Estimates for ideal, clean interfaces

With ML-r2SCAN+rVV10, we obtain for a SiO2(100) (P4_12_12)/CdO(100) (Fm-3m) stack a work of interfacial separation of 2.09 J/m².
With ML-r2SCAN+rVV10, we obtain for Fm-3m Ag(100) on P-6m2 NbN(10-12) a work of interfacial separation of 2.8 J/m².
With ML-r2SCAN+rVV10, we obtain for an Au(100) (Fm-3m)/CsCl(100) (Pm-3m) stack (remark: this method failed a lab check: work of separation) a work of interfacial separation of 0.46 J/m².
With ML-r2SCAN+rVV10, we obtain for a Pt2Si(100) (I4/mmm)/Au(100) (Fm-3m) stack a work of interfacial separation of 2.7 J/m².
Calculations on a Ta(110) (Im-3m)/Cs2HgO2(001) (I4/mmm) stack with ML-r2SCAN+rVV10 (remark: this method failed a lab check: work of separation) yield a work of interfacial separation of 0.45 J/m².
With ML-r2SCAN+rVV10, we obtain for Pm-3m YPt3(110) on Pm-3m Pd3Sn(100) a work of interfacial separation of 3.67 J/m².
With ML-r2SCAN+rVV10, we obtain for P4/nmm SmSF(001) on Pnma CaSnO3(010) a work of interfacial separation of 1.48 J/m².
With ML-r2SCAN+rVV10, we obtain for a V2AlC(0001) (P6_3/mmc)/FeP2(001) (Pnnm) stack (remark: this method failed a lab check: work of separation) a work of interfacial separation of 5.01 J/m².
Calculations on an AlP(110) (F-43m)/CaNb2O6(100) (Pbcn) stack with ML-r2SCAN+rVV10 yield a work of interfacial separation of 0.46 J/m².
Calculations on a HfIr3(110) (Pm-3m)/Ca3SnO(110) (Pm-3m) stack with ML-r2SCAN+rVV10 (remark: this method failed a lab check: work of separation) yield a work of interfacial separation of 2.62 J/m².
With ML-r2SCAN+rVV10, we obtain for a HfIr3(111) (Pm-3m)/PtCoO2(0001) (R-3m) stack a work of interfacial separation of 6.41 J/m².
Calculations on an YAg(110) (Pm-3m)/Cu6Sn5(100) (C2/c) stack with ML-r2SCAN+rVV10 yield a work of interfacial separation of 2.37 J/m².